Surrogate-model predictions

According to ML-HSE06, Ta at the B position neighboring an interstitial O atom in zinc blende BN (remark: shallow levels aren't counted) has a (0/+2) transition level above the valence band of 2.51 eV.
At the ML-predicted HSE06 level, In at the Ga position neighboring Nb at the Ga position in beta-Ga2O3 (space group C2/m, No. 12) (remark: shallow levels aren't counted) shows a (+1/+2) double donor level above the valence band of 2.79 eV.